# A fitted model's guesses for real and hypothetical materials (not first-principles results)

## Y2FeGaC (space group P4/mmm)
ML-r2SCAN, from the Fermi surface results
average plasma frequency ω<sub>p</sub>: 2.79 eV